Machine-learning estimates for materials that may not exist

ML-r2SCAN+rVV10 predicts that C₁₁H₁₀P₄O₃S₂ [P-1, triclinic] has an effective hole mass of 6.7 mₑ.
ML-r²SCAN predicts that a neutral oxygen monovacancy (V_{O}) in K₂C₄O₉ [P-1, triclinic] (in the oxygen-rich limit) has an energy of formation of 2.92 eV.
ML-PBEsol gives HfTi₃ [R-3m, rhombohedral] an electron-phonon resistivity at 300 K of 84 μΩ-cm.
ML-r²SCAN gives KSmP₂S₆ [P2₁, monoclinic] (remark: without LO-TO splitting) a highest optical phonon frequency at Γ of 643 cm^-1.
ML-r²SCAN predicts that Zr–Bi–Ti–O glass (23.3 at.% Zr, 9.1 at.% Bi, 2.4 at.% Ti and 65.2 at.% O) (remark: a learned potential made the glass) has a zero-frequency dielectric constant of 25.3.
ML-r2SCAN+rVV10 with HSE06 band edges gives Pnma SrRuO3(100) on F-43m GaN(111)A (remark: this method failed a lab check) a Schottky barrier height for electrons of 1.43 eV.
ML-r2SCAN+rVV10 with HSE06 band edges predicts that I41/amd LuPO4(100) on Fm-3m BaS(100) has an Ev(LuPO₄) - Ev(BaS) of -2.93 eV.
ML-HSE06+SOC gives a GaP₁₋ₓSbₓ (x = 0.625)/Hg₀.₁₂₅Zn₀.₅Cd₀.₃₇₅S heterostructure, coherently strained to (001)-oriented GaAs (remark: this method failed a lab check) an Ec(Hg₀.₁₂₅Zn₀.₅Cd₀.₃₇₅S) - Ec(GaP₀.₃₇₅Sb₀.₆₂₅) of -0.58 eV.
ML-r2SCAN+rVV10 gives Be(0001) on MoSi2(110) (molybdenum disilicide structure) (remark: this method failed a lab check) an interface separation energy of 3.16 J/m².
ML-r²SCAN predicts that ErTh₇Mo₃Pt₂₈(101) [I4/m, tetragonal] has an E_vac − EF of 4.40 eV.
ML-r²SCAN gives Sn₃O₄ [Pbcn, orthorhombic] an effective hole mass of 1.09 mₑ.
ML-r²SCAN predicts that YFe₄Zn(110) [F-43m, cubic] has an E_vac − EF of 3.60 eV.
ML-r2SCAN with HSE06 band edges gives a copper interstitial (Cuᵢ) in Ge [P6₃/mmc, hexagonal] (under the most favorable growth conditions for the defect) (remark: further charges may be stable) a formation energy (EF = Eg/2) of 1.94 eV.
ML-r2SCAN with hybrid band edges predicts that the interface between amorphous HfₓSn₁₋ₓO₂ (x = 0.6) and GaN (remark: a learned potential made the glass; this method failed a lab check) has a conduction band offset (Hf₀.₆Sn₀.₄O₂ relative to GaN) of 0.31 eV.
ML-r2SCAN with HSE06's shift gives amorphous Si51Cr34Mo9P6 oxide (remark: a learned potential made the glass; this method failed a lab check) an estimated E_Tauc of 4.10 eV.
ML-HSE06+SOC gives a CdS/Zn₀.₅Cd₀.₅S₀.₁₂₅Se₀.₆₂₅Te₀.₂₅ heterostructure, coherently strained to (110)-oriented Cd₀.₄₃₇₅Mg₀.₅₆₂₅S₀.₉₃₇₅Se₀.₀₆₂₅ (remark: this method failed a lab check) an Ev(CdS) - Ev(Zn₀.₅Cd₀.₅S₀.₁₂₅Se₀.₆₂₅Te₀.₂₅) of -0.98 eV.